Estimated by a model fitted to DFT

According to surrogate r2SCAN+rVV10, I41md NbP(001) on Im-3 IrAs3(110) (remark: this method failed a lab check: work of separation) has a work of separation of 3.4 J/m². According to surrogate r2SCAN+rVV10, a Fe3Si(100) (Fm-3m)/Pb(100) (Fm-3m) junction has a work of separation of 1.9 J/m².